Machine-learning estimates, not calculations

{"formula": "rock-salt MgO", "case": "nearest-neighbor pair of an extra, interstitial Li atom and a F_O substitution", "xc": "estimated HSE06", "remark": "shallow levels aren't counted", "+2/0 ionization level above the VBM [eV]": 6.13}
{"formula": "4H-SiC", "sg": "P63mc", "case": "nearest-neighbour configuration of Sn substituting for Si and a vacant Si site", "xc": "ML-estimated HSE06", "remark": "shallow levels aren't counted", "+1/0 level relative to the VBM [eV]": 0.04}
{"formula": "diamond cubic Si", "sg": "Fd-3m", "case": "Pt replacing a Si atom beside Ge in place of one Si atom", "xc": "estimated HSE06", "remark": "shallow levels aren't counted", "0/-1 thermodynamic level (from VBM) [eV]": 0.93}
{"formula": "bixbyite In2O3", "case": "Y_In substitutional defect in the first coordination shell of the In vacancy", "xc": "ML-HSE06", "remark": "shallow levels aren't counted", "transition level above valence band (+2/+1) [eV]": 0.57}
{"formula": "Hf0.5Zr0.5O2 in hafnia's polar orthorhombic form, with Hf and Zr in alternate (001) planes", "case": "Be at a site normally held by Zr in the first coordination shell of Y on the Hf sublattice", "xc": "ML-HSE06", "remark": "shallow levels aren't counted", "location of ε(+1/0) above the valence band edge [eV]": 0.84}
{"formula": "β-Si3N4", "sg": "P63/m", "case": "Br_N-V_N complex", "xc": "estimated HSE06", "remark": "shallow levels aren't counted", "-2/-3 level relative to the VBM [eV]": 5.52}
{"formula": "theta-Al2O3", "sg": "C2/m", "case": "Se-on-O substitution and the C-on-O substitution side by side", "xc": "surrogate HSE06", "remark": "shallow levels aren't counted", "transition level above valence band (0/-1) [eV]": 4.27}
{"formula": "bulk 2H-WS2", "case": "complex of substitutional Ca on the W sublattice and Cl on the S site", "xc": "ML-estimated HSE06", "remark": "shallow levels aren't counted", "0/-1 level, VBM-referenced [eV]": 0.23}
{"formula": "HfSiO4", "sg": "I41/amd", "case": "F on O's site next to Mo on Hf's site", "xc": "ML-predicted HSE06", "remark": "shallow levels aren't counted", "location of ε(+3/+2) above the valence band edge [eV]": 2.11}
{"formula": "InGaZnO4", "sg": "P2/m", "case": "Zn-on-Ga substitution and Y at a site normally held by Ga side by side, an ordered alloy", "xc": "estimated HSE06", "remark": "shallow levels aren't counted", "thermodynamic charge transition level (0/-1) from the valence band [eV]": 0.7}
{"formula": "wurtzite AlN", "case": "Fe on Al's site next to interstitial N", "xc": "estimated HSE06", "remark": "shallow levels aren't counted", "0/-1 level relative to the VBM [eV]": 2.89}
{"formula": "monoclinic HfO2", "sg": "P21/c", "case": "single Br atom replacing O next to the Lu-on-Hf substitution", "xc": "ML-HSE06", "remark": "shallow levels aren't counted", "0/-1 level, VBM-referenced [eV]": 5.36}
{"formula": "hexagonal La2O3", "case": "vacancy of La next to interstitial Be", "xc": "surrogate HSE06", "remark": "shallow levels aren't counted", "position of the -1/-3 level above the VBM [eV]": 4.78}
{"formula": "zinc-blende GaAs", "sg": "F-43m", "case": "Ag-on-Ga substitution with a single Cl interstitial as its nearest neighbour", "xc": "ML-HSE06", "remark": "shallow levels aren't counted", "thermodynamic -1/-2 level above the valence band [eV]": 1.31}
{"formula": "α-quartz SiO2", "sg": "P3221", "case": "nearest-neighbor pair of a Be_i interstitial and Al in place of one Si atom", "xc": "surrogate HSE06", "remark": "shallow levels aren't counted", "+1/-1 charge-state transition energy above the VBM [eV]": 6.19}
{"formula": "romarchite (SnO)", "case": "nearest-neighbor pair of Cu replacing a Sn atom and an Al atom occupying a Sn site", "xc": "ML-estimated HSE06", "remark": "shallow levels aren't counted", "ε(-1/-2) referenced to the valence band edge [eV]": 0.59}